Estimates for ideal, clean interfaces

Compound, Theory, Remark, Work of separation [J/m2]
CaSe (100)/SrF₂ (111) interface, surrogate r²SCAN+rVV10, -, 0.45
Bi (0001)/TiGa₃ (101) interface, surrogate r²SCAN+rVV10, -, 1.04
IrGe₄ (101̄0)/TaNi₂ (001) interface, surrogate r²SCAN+rVV10, -, 3.34
KO (110)/cubic C (100) interface, surrogate r²SCAN+rVV10, -, 0.94
Mo₅Si₃ (101)/RbHoO₂ (0001) interface, surrogate r²SCAN+rVV10, this method failed a lab check: work of separation, 0.46
Rh(001) on Mg-ended KMgF3(001) (cubic perovskite structure), surrogate r²SCAN+rVV10, this method failed a lab check: a work of adhesion's change between two substrates, 0.65
Ti₅Se₄ (110)/Co₂MnAl (110) interface, surrogate r²SCAN+rVV10, -, 1.81
NaTaO₃ (001) covered by Rh (111), surrogate r²SCAN+rVV10, this method failed a lab check: a work of adhesion's change between two substrates, 1.11
Pt₂Si (101)/Nb₅Si₃ (110) interface, surrogate r²SCAN+rVV10, -, 4.13
Mo (110)/SnO₂ (101) interface, surrogate r²SCAN+rVV10, this method failed a lab check: work of separation, 3.74
P63/mmc V2AlC(0001) on Fddd TiGe2(111), surrogate r²SCAN+rVV10, -, 3.93
Fm-3m Li2Se(110) on I4/mmm Ba2SnO4(001), surrogate r²SCAN+rVV10, -, 0.75
Cu₃Au (111)/Cr₃Si (100) interface, surrogate r²SCAN+rVV10, -, 3.4
HfB₂ (101̄1)/Bi₂O₂Te (103) interface, surrogate r²SCAN+rVV10, this method failed a lab check: work of separation, 1.97
Im-3m Cr(100) on Fd-3m Pd13Te3(100), surrogate r²SCAN+rVV10, -, 3.54
ZnTe (110)/NaRhO₂ (101̄4) interface, surrogate r²SCAN+rVV10, -, 1